Rb6UO6 (rubidium uranium oxide) (space group R-3, No. 148) by ML-r2SCAN+rVV10 => predicted least direct gap 2.3 eV
SrHg9RuF12 (strontium mercury ruthenium fluoride) (space group C2, No. 5) by ML-r2SCAN meta-GGA => predicted least direct gap 0.8 eV
TiBr2Cl2 (space group Cmmm, No. 65) by ML-HSE06 hybrid DFT => predicted least direct gap 2.6 eV
W5H3FOS (space group P2_1/c, No. 14) by ML-HSE06 hybrid DFT => predicted least direct gap 0.9 eV
Sr4AlIn2Sb3As2 (space group Pbca, No. 61) by ML-HSE06 hybrid DFT => predicted least direct gap 0.9 eV
ScHgBiO4 (scandium mercury bismuth oxide) (space group P4_2/m, No. 84) by ML-HSE06 hybrid DFT => predicted least direct gap 3.1 eV
Ce2LuScCoO8 (space group R3) by ML-r2SCAN meta-GGA => predicted least direct gap 1.1 eV
GaZrO4 (gallium zirconium oxide) (space group P1, No. 1) by ML-r2SCAN meta-GGA => predicted least direct gap 2.7 eV
weberite-type Ca2Sb2O7 by ML-r2SCAN meta-GGA => predicted least direct gap 3.0 eV
Ba12Sr3Lu10O39 (barium strontium lutetium oxide) (space group R3, No. 146) by ML-GW (G0W0@r2SCAN) => predicted least direct gap 5.3 eV
NaLiGa2C2 (space group P63/mmc) by ML-r2SCAN meta-GGA => predicted least direct gap 1.1 eV
Si4H2ON3ClF6 (space group P-1, No. 2) by ML-r2SCAN+D4 => predicted least direct gap 5.6 eV